Estimates for ideal, clean interfaces

With ML-r²SCAN+rVV10, we obtain for Pmmn Cu3Sn(100) on Fm-3m K2SiF6(111) (remark: this method failed a lab check: work of separation) a work of separation of 0.24 J/m².
With ML-r²SCAN+rVV10, we obtain for Ag(111) bonded to NbC(110) (rock salt structure) (remark: this method has passed no lab check, and failed one on pairs that react) a work of separation of 2.62 J/m².
Calculations on a fcc Cu(110)/cubic MnS(100) stack with ML-r²SCAN+rVV10 (remark: this method failed a lab check: work of separation) yield a work of separation of 1.55 J/m².
Calculations on a tetragonal Ti5Te4(110)/rhombohedral ZnSnF6(01-12) stack with ML-r²SCAN+rVV10 (remark: this method failed a lab check: work of separation) yield a work of separation of 0.58 J/m².
With ML-r²SCAN+rVV10, we obtain for an orthorhombic SrSnO3(101)/tetragonal BaMoO4(001) stack a work of separation of 1.28 J/m².
With ML-r²SCAN+rVV10, we obtain for a hexagonal Re(10-10)/tetragonal TiGa3(101) stack a work of separation of 4.19 J/m².
With ML-r²SCAN+rVV10, we obtain for a cubic PtAl(110)/tetragonal FeNi(001) stack a work of separation of 3.41 J/m².
Calculations on Ca(111) on CoSi(110) (FeSi structure) with ML-r²SCAN+rVV10 (remark: this method has passed no lab check, and failed one on pairs that react) yield a work of separation of 2.45 J/m².